Estimates for ideal, clean interfaces

* NbN(100) [Fm$\bar{3}$m]/FeAl$_3$Si$_2$(100) [Pbcn] stack: ML-estimated r2SCAN+rVV10 work of separation 1.82 J/m²
* YPt$_2$(110) [Fd$\bar{3}$m]/Ru$_2$Si(010) [Pnma] stack: ML-estimated r2SCAN+rVV10 work of separation 3.8 J/m²
* TiW(110) [Fd$\bar{3}$m] [bcc (110)]/Zr$_5$Ge$_3$(10$\bar{1}$0) [P6$_3$/mcm] stack: ML-estimated r2SCAN+rVV10 work of separation 4.38 J/m²
* TeO$_2$(101) [P4$_1$2$_1$2]/LuPO$_4$(110) [I4$_1$/amd] stack: ML-estimated r2SCAN+rVV10 work of separation 0.55 J/m²
* Ir(100) [Fm$\bar{3}$m]/Pr$_2$O$_2$S(01$\bar{1}$1) [P$\bar{3}$m1] stack: ML-estimated r2SCAN+rVV10 (remark: this method failed a lab check: work of separation) work of separation 1.95 J/m²
* Fd-3m Bi2Ru2O7(100) on Pnma Ni2Si(100): ML-estimated r2SCAN+rVV10 work of separation 2.13 J/m²
* Re(0001) on Na2O(111) (antifluorite structure): ML-estimated r2SCAN+rVV10 (remark: this method failed a lab check: a work of adhesion's change between two substrates) work of separation 0.56 J/m²
* TiAl$_3$(112) [I4/mmm]/BiOF(001) [P4/nmm] stack: ML-estimated r2SCAN+rVV10 (remark: this method failed a lab check: work of separation) work of separation 1.07 J/m²
* Co$_2$Si(101) [Pnma]/MoC(10$\bar{1}$1) [P$\bar{6}$m2] stack: ML-estimated r2SCAN+rVV10 work of separation 4.79 J/m²
* Al(111)/SrMoO$_4$(112) interface: ML-estimated r2SCAN+rVV10 (remark: this method failed a lab check: a work of adhesion's change between two substrates) work of separation 0.7 J/m²
* KI(100) [Fm$\bar{3}$m]/GaN(100) [F$\bar{4}$3m] stack: ML-estimated r2SCAN+rVV10 work of separation 0.49 J/m²
* TaO$_2$(101) [P4$_2$/mnm]/Be(10$\bar{1}$0) [P6$_3$/mmc] stack: ML-estimated r2SCAN+rVV10 work of separation 2.23 J/m²